According to ML-r2SCAN on a learned potential's paths, strontium vacancy (Vac_Sr) diffusion in V4SrSi12 [Im-3] (path: the easiest) has a migration barrier Em of 3.32 eV.
At the ML-r2SCAN on a learned potential's paths level, calcium vacancy (V_Ca) diffusion in PdCa2Se4 [Pbam] (ion charge: 2, path: the easiest) shows a migration barrier Em of 0.64 eV.
At the ML-HSE06 on a learned potential's paths level, magnesium vacancy (V_Mg) diffusion in MgP2 [P2_1/c] (ion charge: 2, path: the easiest) shows a migration barrier Em of 0.82 eV.
At the ML-HSE06 on a learned potential's paths level, sodium vacancy (V_Na) diffusion in cubic perovskite sodium magnesium fluoride (ion charge: 1, path: the easiest) shows a migration barrier Em of 0.64 eV.
At the ML-r2SCAN on a learned potential's paths level, Mg migration by the interstitial mechanism in Mg3P2 [Ia-3] (charge: 2, path: the easiest) shows a migration barrier Em of 1.15 eV.
At the ML-r2SCAN on a learned potential's paths level, tellurium vacancy (V_Te) diffusion in PdFr2Te2 [Immm] (path: the easiest) shows a migration barrier Em of 1.03 eV.
At the ML-HSE06 on a learned potential's paths level, interstitial sodium (Na_i) diffusion in Y2Na2B2TeO10 [P2_1/c] (ion charge: 1, path: the easiest) shows a migration barrier Em of 0.19 eV.
According to ML-r2SCAN on a learned potential's paths, calcium vacancy (V_Ca) diffusion in calcium oxide [Fm-3m] (ion charge: 2, path: the easiest) has a migration barrier Em of 2.05 eV.
At the ML-HSE06 on a learned potential's paths level, oxygen vacancy (V_O) diffusion in ScLu3O6 [Fm-3m] (ion charge: -2, path: the easiest) shows a migration barrier Em of 1.01 eV.
According to ML-HSE06 on a learned potential's paths, Mn migration by the vacancy mechanism in KMnW2O8 [P-1] (charge: 2, path: the easiest) has a migration barrier Em of 1.79 eV.
At the ML-r2SCAN+rVV10 on a learned potential's paths level, bismuth vacancy (V_Bi) diffusion in ZnBi3Ba4O12 [Im-3m] (path: the easiest) shows a migration barrier Em of 2.40 eV.
At the ML-r2SCAN on a learned potential's paths level, lanthanum vacancy (V_La) diffusion in perovskite lanthanum lutetium oxide (ion charge: 3, path: the easiest) shows a migration barrier Em of 3.31 eV.